A fitted model's guesses for known or invented materials:

Calculations on Pb(001) on LiCl(110) (rock salt structure) with ML-r2SCAN+rVV10 (remark: this method failed a lab check) yield a work of separation W_sep of 0.25 J/m2.

Calculations on Rh (001) bonded to orthorhombic perovskite-type YAlO₃ (001) with ML-r2SCAN+rVV10 (remark: this method failed a lab check) yield a work of separation W_sep of 1.85 J/m2.

Calculations on CuAu (101) bonded to Sc-terminated aluminium diboride-type ScB₂ (11−21) with ML-r2SCAN+rVV10 (remark: this method failed a lab check) yield a work of separation W_sep of 2.48 J/m2.

With ML-r2SCAN+rVV10, we obtain for Cu (001) bonded to CrB-type VB (101) (remark: this method failed a lab check) a work of separation W_sep of 3.66 J/m2.

With ML-r2SCAN+rVV10, we obtain for Pt (111) bonded to molybdenum disilicide-type MoSi₂ (101) (remark: this method failed a lab check) a work of separation W_sep of 4.50 J/m2.

Calculations on Fe(110) on ZrSi2(111) (C49 structure) with ML-r2SCAN+rVV10 (remark: this method failed a lab check) yield a work of separation W_sep of 3.60 J/m2.

Calculations on Mo (110) bonded to Ti-terminated 211 MAX-type Ti₂AlC (0001) with ML-r2SCAN+rVV10 (remark: this method failed a lab check) yield a work of separation W_sep of 5.19 J/m2.

With ML-r2SCAN+rVV10, we obtain for Ca (001) bonded to antifluorite-type Na₂O (110) (remark: this method failed a lab check) a work of separation W_sep of 1.12 J/m2.

With ML-r2SCAN+rVV10, we obtain for Al(111) on MgTiO3(0001) (ilmenite structure) (remark: this method failed a lab check) a work of separation W_sep of 0.86 J/m2.

With ML-r2SCAN+rVV10, we obtain for TiAl (101) bonded to molybdenum disilicide-type MoSi₂ (110) (remark: this method failed a lab check) a work of separation W_sep of 3.80 J/m2.

Calculations on NiAl (110) bonded to MnP-type NiGe (011) with ML-r2SCAN+rVV10 (remark: this method failed a lab check) yield a work of separation W_sep of 2.36 J/m2.

With ML-r2SCAN+rVV10, we obtain for Ni(001) on TeO2(101) (paratellurite structure) (remark: this method failed a lab check) a work of separation W_sep of 1.49 J/m2.